Read every value below as a machine-learned estimate of what the stated method would give, not as a calculation or measurement. Some random noise has been added.

Turning to anatase TiO2 with an extra Mo atom between lattice sites sitting right next to Te occupying one O site, the ML-estimated HSE06 complex binding energy (sum of the two neutral formation energies minus that of the neutral pair) amounts to 0.6 eV.
System: a vacant O site as a nearest neighbour of Ag at an interstitial site in Si2N2O (Cmc21); functional: ML-estimated HSE06; neutral-state binding energy: 2.5 eV.
The ML-estimated HSE06 prediction for the pair binding energy of the Cl_O substitutional defect in the first coordination shell of an extra Mo atom between lattice sites in bixbyite Sc2O3 (remark: all defects neutral) is -0.6 eV.
In ML-estimated HSE06, the defect-pair binding energy (all species neutral, positive for attraction) associated with the nearest-neighbour configuration of the Cr adatom and an adsorbed Ti atom in monolayer MoS2 is 1.94 eV.
The predicted binding energy (neutral pair relative to its separate neutral parts, positive if bound) for SiC (P63mc) with an interstitial N atom sitting right next to the Sc_Si substitutional defect, using ML-estimated HSE06, is 1.51 eV.
Based on ML-estimated HSE06, the pair binding energy (energy of the isolated neutral defects minus that of the neutral pair) for a defect pair in Hf0.5Zr0.5O2 in hafnia's polar orthorhombic form, with Hf and Zr in alternate (001) planes with Bi at a site normally held by O next to Sc occupying one Zr site is estimated at 1.8 eV.
[ML-estimated HSE06] The binding energy (cost of moving the two defects far apart, all species neutral) for an extra Nb atom between lattice sites directly beside one S atom in an interstitial position in 3C-SiC is 3.3 eV.
For reference, the ML-estimated HSE06 binding energy (energy released when two neutral defects form a neutral pair) for Te at a site normally held by S and the P_W substitutional defect on neighbouring sites in bulk 2H-WS2 is 0.54 eV.
For rutile SnO2 with an extra Ag atom between lattice sites sitting right next to the Na_Sn substitutional defect, the ML-estimated HSE06 pairing energy (isolated neutral defects minus neutral pair, positive if bound) is 4.8 eV.
The ML-estimated HSE06 value of the defect-defect binding energy for Si occupying one O site paired with Br on the O sublattice at nearest-neighbour distance in TiO2 (I41/amd) (remark: all defects neutral) is 0.2 eV.
Property: defect-defect binding energy; system: SiO2 with a single S interstitial sitting right next to Ga at a site normally held by Si (remark: all defects neutral); ML-estimated HSE06 value: 2.13 eV.
With the ML-estimated HSE06 functional, the pair binding energy (energy of the isolated neutral defects minus that of the neutral pair) for one Zn atom in place of a host Si atom directly beside an interstitial Ag atom in hafnon, HfSiO4 works out to 6.62 eV.
